Estimated by a model fitted to DFT

ML-HSE06 run on cubic InP (F-43m), Ge_In-Mn_In pair finished: complex binding energy, Ge_In(+1) + Mn_In(-1) → Ge_In–Mn_In(0) = 0.29 eV
estimated HSE06 run on germanium, Te_Ge substitutional defect next to one C atom in place of a host Ge atom finished: binding energy (positive if they attract) (Fermi level at the conduction band's bottom) = 0.42 eV